Formula & Space group & System & Theory & Remark & Result \\
\hline
TaON & P2$_1$/c & N-on-O antisite & ML-r2SCAN with HSE06 band edges & further charges may be stable & transition level above valence band (0/-1) 0.86 eV \\
MoRh/amorphous HfSiO$_4$ interface & - & - & ML-r2SCAN meta-GGA & a learned potential made the glass; this method failed a lab check & effective work function 4.48 eV \\
bilayer As3Se4 & - & - & ML-r2SCAN+rVV10 & this method failed a lab check & work of separation 0.317 J/m² \\
Ir$_2$TbB$_2$(101) & I4/mmm & - & ML-r2SCAN meta-GGA & - & work function 4.56 eV \\
Ba4Ca10La3Co42Ag3 & R3m & - & ML-r2SCAN meta-GGA & - & energy of formation 0.06 eV/atom \\
glassy Sb$_{36}$Ge$_8$Te$_{56}$ & - & - & an ML model of a learned potential & - & density 5.92 g/cm³ \\
amorphous Hf0.7Sc0.3O1.35P0.34 on GaN & - & - & ML-r2SCAN with hybrid band edges & a learned potential made the glass; this method failed a lab check & electron barrier 1.33 eV \\
single-layer SnSe$_2$ contacted by W(111) & - & - & ML-r2SCAN+rVV10 & - & unrelaxed work of separation 6.38 J/m² \\
single-layer InSe contacted by Cr(110) & - & - & ML-r2SCAN+rVV10 & - & unrelaxed work of separation 4.02 J/m² \\
Nb & P6$_3$/mmc & dilute Mo impurity & ML-r2SCAN meta-GGA & - & heat of solution from its element -0.08 eV \\
SrSn0.25Ti0.75O3/NaNbO3 on KTa0.75Sb0.25O3(001) & - & - & an ML model of a dielectric-dependent hybrid + SOC & this method failed a lab check & electron barrier from the first layer into the second -0.47 eV \\
a-Fe$_{73}$B$_{18}$Si$_9$ & - & - & ML-r2SCAN meta-GGA & a learned potential made the glass & formation energy -0.02 eV/atom \\